Estimates from a network trained on simulations for real and hypothetical materials:

At the ML-HSE06 with spin–orbit coupling level, the CdS1−xTex (x = 0.3125)/indium arsenide interface on a (001) InAs substrate (remark: this method failed a lab check) shows a ΔEc (InAs relative to CdS0.6875Te0.3125) of -0.5 eV.

At the ML-HSE06 with spin–orbit coupling level, InP/In0.25Ga0.75As on AlP0.875Sb0.125(001) (remark: this method failed a lab check) shows a ΔEc (In0.25Ga0.75As relative to InP) of 0.0 eV.

At the ML-HSE06 with spin–orbit coupling level, the InxAl1−xP (x = 0.1875)/GaAs1−xPx (x = 0.625) interface on a (110) GaAs substrate (remark: this method failed a lab check) shows a ΔEc (GaAs0.375P0.625 relative to In0.1875Al0.8125P) of 0.2 eV.

According to ML-HSE06 with spin–orbit coupling, the ZnxCd1−xSe (x = 0.1875)/Zn0.125Cd0.8125Mg0.0625Se interface on a (001) CdSe0.8125Te0.1875 substrate (remark: this method failed a lab check) has a ΔEc (Zn0.125Cd0.8125Mg0.0625Se relative to Zn0.1875Cd0.8125Se) of 0.0 eV.

At the ML-HSE06 with spin–orbit coupling level, the InxGa1−xAs (x = 0.1875)/InxGa1−xP (x = 0.6875) interface on a (001) GaAs0.875P0.125 substrate (remark: this method failed a lab check) shows a ΔEc (In0.6875Ga0.3125P relative to In0.1875Ga0.8125As) of 0.2 eV.

At the ML-HSE06 with spin–orbit coupling level, the Zn0.375Cd0.625S0.25Se0.75/InxAl1−xSb (x = 0.3125) interface on a (001) InP substrate (remark: this method failed a lab check) shows a ΔEc (In0.3125Al0.6875Sb relative to Zn0.375Cd0.625S0.25Se0.75) of 0.8 eV.

According to ML-HSE06 with spin–orbit coupling, the cadmium telluride/HgxMg1−xTe (x = 0.5625) interface on a (110) CdS0.1875Te0.8125 substrate (remark: this method failed a lab check) has a ΔEc (Hg0.5625Mg0.4375Te relative to CdTe) of -0.3 eV.

According to ML-HSE06 with spin–orbit coupling, the Zn0.5Mg0.5Se0.75Te0.25/magnesium selenide interface on a (001) In0.375Ga0.625As substrate (remark: this method failed a lab check) has a ΔEc (MgSe relative to Zn0.5Mg0.5Se0.75Te0.25) of 0.2 eV.

According to ML-HSE06 with spin–orbit coupling, the GaAs1−xSbx (x = 0.625)/AlAs1−xSbx (x = 0.6875) interface on a (001) InP substrate (remark: this method failed a lab check) has a ΔEc (AlAs0.3125Sb0.6875 relative to GaAs0.375Sb0.625) of 0.3 eV.

At the ML-HSE06 with spin–orbit coupling level, AlAs0.9375Sb0.0625/Al0.4375Ga0.5625As0.8125Sb0.1875 on AlAs(001) (remark: this method failed a lab check) shows a ΔEc (Al0.4375Ga0.5625As0.8125Sb0.1875 relative to AlAs0.9375Sb0.0625) of 0.3 eV.

According to ML-HSE06 with spin–orbit coupling, the In0.5Al0.1875Ga0.3125As/InxAl1−xAs (x = 0.4375) interface on a (001) InP substrate (remark: this method failed a lab check) has a ΔEc (In0.4375Al0.5625As relative to In0.5Al0.1875Ga0.3125As) of 0.4 eV.

At the ML-HSE06 with spin–orbit coupling level, Zn0.3125Cd0.6875Se/AlAs on GaAs(001) (remark: this method failed a lab check) shows a ΔEc (AlAs relative to Zn0.3125Cd0.6875Se) of 0.7 eV.

According to ML-HSE06 with spin–orbit coupling, the Ge1−xSnx (x = 0.125)/Si1−xGex (x = 0.5) interface on a (110) Si0.5Ge0.5 substrate (remark: this method failed a lab check) has a ΔEc (Si0.5Ge0.5 relative to Ge0.875Sn0.125) of 0.2 eV.

At the ML-HSE06 with spin–orbit coupling level, the InxGa1−xN (x = 0.3125)/InxAl1−xN (x = 0.25) interface on a (0001) GaN substrate (remark: this method failed a lab check) shows a ΔEc (In0.25Al0.75N relative to In0.3125Ga0.6875N) of 0.9 eV.

At the ML-HSE06 with spin–orbit coupling level, the AlxGa1−xAs (x = 0.75)/CdxMg1−xS (x = 0.5) interface on a (001) GaAs substrate (remark: this method failed a lab check) shows a ΔEc (Cd0.5Mg0.5S relative to Al0.75Ga0.25As) of -0.5 eV.

According to ML-HSE06 with spin–orbit coupling, the InxAl1−xP (x = 0.8125)/GaAs1−xPx (x = 0.3125) interface on a (110) GaSb substrate (remark: this method failed a lab check) has a ΔEc (GaAs0.6875P0.3125 relative to In0.8125Al0.1875P) of -0.4 eV.

According to ML-HSE06 with spin–orbit coupling, the AlAs1−xSbx (x = 0.5625)/In0.3125Al0.1875Ga0.5As0.75Sb0.25 interface on a (110) GaP substrate (remark: this method failed a lab check) has a ΔEc (In0.3125Al0.1875Ga0.5As0.75Sb0.25 relative to AlAs0.4375Sb0.5625) of 0.2 eV.

According to ML-HSE06 with spin–orbit coupling, In0.4375Ga0.5625As/Al0.75Ga0.25As on InAs(001) (remark: this method failed a lab check) has a ΔEc (Al0.75Ga0.25As relative to In0.4375Ga0.5625As) of 0.7 eV.

According to ML-HSE06 with spin–orbit coupling, the In0.3125Al0.6875As0.5625Sb0.4375/gallium arsenide interface on a (110) GaAs substrate (remark: this method failed a lab check) has a ΔEc (GaAs relative to In0.3125Al0.6875As0.5625Sb0.4375) of 0.1 eV.

At the ML-HSE06 with spin–orbit coupling level, the gallium antimonide/In0.5Al0.5As0.4375Sb0.5625 interface on a (001) Al0.5625Ga0.4375Sb substrate (remark: this method failed a lab check) shows a ΔEc (In0.5Al0.5As0.4375Sb0.5625 relative to GaSb) of 0.0 eV.

According to ML-HSE06 with spin–orbit coupling, the AlP1−xSbx (x = 0.875)/InxGa1−xSb (x = 0.4375) interface on a (001) GaAs0.5Sb0.5 substrate (remark: this method failed a lab check) has a ΔEc (In0.4375Ga0.5625Sb relative to AlP0.125Sb0.875) of -0.2 eV.

According to ML-HSE06 with spin–orbit coupling, the Al0.1875Ga0.8125As0.25Sb0.75/indium phosphide interface on a (001) InAs substrate (remark: this method failed a lab check) has a ΔEc (InP relative to Al0.1875Ga0.8125As0.25Sb0.75) of -0.3 eV.

At the ML-HSE06 with spin–orbit coupling level, the GaAs1−xSbx (x = 0.25)/ZnxCd1−xS (x = 0.4375) interface on a (110) Si0.25Ge0.75 substrate (remark: this method failed a lab check) shows a ΔEc (Zn0.4375Cd0.5625S relative to GaAs0.75Sb0.25) of -0.4 eV.

According to ML-HSE06 with spin–orbit coupling, the In0.4375Al0.5625As0.5P0.5/gallium arsenide interface on a (001) InP substrate (remark: this method failed a lab check) has a ΔEc (GaAs relative to In0.4375Al0.5625As0.5P0.5) of -0.5 eV.